Please note that all values here are machine-learned estimates of the indicated method's results, not actual calculations or measurements. Some random noise has been added.

The relaxed work of adhesion for tetragonal zirconia-type HfO2(101) covered first with 1/3 ML of H and then with Ta(110) (remark: this method failed a lab check: a work of adhesion's change between two substrates), according to ML-estimated r2SCAN+rVV10, is 2.1 J/m2.
With the ML-estimated r2SCAN functional, the minimum segregation energy (interface minus semiconductor interior, at the most favourable site) for a single Zn interstitial sitting between the amorphous HfSiO4 film and the Si(001) surface (remark: an idealized interface; a learned potential made the glass) works out to -0.9 eV.
ML-estimated r2SCAN puts the minimum segregation energy (interface minus semiconductor interior, at the most favourable site) for Al on the Si sublattice at the boundary between SiGe(001) and a film of amorphous Si0.6Ca0.4O1.16N0.29 (remark: an idealized interface; a learned potential made the glass) at about -0.97 eV.
In the ML-estimated HSE06 description of the Sc-on-Si substitution with a substitutional Sr atom as its nearest neighbour in silicon (remark: all defects neutral), the pair binding energy is about 2.56 eV.
Next is W(110) on HfO2(001) (baddeleyite structure) with N at a coverage of 0.59 ML where the two meet (remark: this method failed a lab check: a work of adhesion's change between two substrates), where ML-estimated r2SCAN+rVV10 puts the relaxed work of separation (cost per unit area of detaching the film, with the impurity on the more favourable face) at 1.72 J/m².
ML-estimated r2SCAN | the interface between Bi(0001) and V-ended aluminium diboride-type VB2(0001) containing 8.9 Cl atoms per square nanometre (remark: not checked against measurements) | interfacial work of separation | 0.0 J/m2
In ML-estimated HSE06, the binding energy (separated minus paired, all defects neutral) associated with Si with substitutional Sc on the Si site sitting right next to one Cr atom in an interstitial position is 2.19 eV.
ML-estimated HSE06 predicts the interstitial detachment energy (cost of moving the added interstitial far from the cluster, all species neutral) for silicon containing one Fe atom in an interstitial position attached to a cluster of three C substituted next to a vacancy to be about 2.6 eV.
Property: neutral-pair binding energy; system: the C-on-N substitution adjacent to Sc on the Al sublattice in wurtzite AlN; ML-estimated HSE06 value: 0.6 eV.
The ML-estimated HSE06 functional places the pairwise binding energy for the nearest-neighbour pair of Cd at a site normally held by Si and an interstitial Cu atom in SiGe (remark: all defects neutral) at 1.3 eV.
The relaxed work of separation (impurity left on the energetically preferred surface) that ML-estimated r2SCAN+rVV10 assigns to Ag(111) on ZrO2(-111) (baddeleyite structure) with 7.5 Cl atoms per square nanometre between them (remark: this method failed a lab check: a work of adhesion's change between two substrates) is 0.42 J/m².
The defect binding energy (pair and separate parts all uncharged, positive means bound) obtained with ML-estimated HSE06 for F occupying one Ge site in the first coordination shell of Fe at an interstitial site in SiGe, ordered as zinc blende (the real alloy is random) is about 2.29 eV.
The ML-estimated HSE06 prediction for the total binding energy (neutral cluster relative to all its separate neutral parts, positive if bound) of a dopant-vacancy complex of composition In2S2V in germanium is about 6.51 eV.
As for the Ca2N/Si(111) heterointerface hosting S at a site normally held by Si (remark: an idealized interface), the segregation energy (minimum dopant energy over interface sites minus its energy within the semiconductor) with ML-estimated r2SCAN comes out at -2.6 eV.
We report the ML-estimated HSE06 binding energy (separated minus paired, all defects neutral) for C at an interstitial site and Hf on a host lattice site in adjacent positions in the Ge lattice as 1.9 eV.
Within the ML-estimated HSE06 approximation, the binding energy (separated minus paired, all defects neutral) for a defect pair in germanium with Nb occupying one Ge site next to interstitial Co takes the value 0.84 eV.
The ML-estimated r2SCAN+rVV10 prediction for the relaxed separation work (lower of the values for leaving the impurity on the film or on the substrate) of an overlayer of Cu(001) on rutile-type MgF2(110) with Cl at a coverage of 3/4 ML at the buried interface (remark: this method failed a lab check: a work of adhesion's change between two substrates) is 0.3 J/m2.
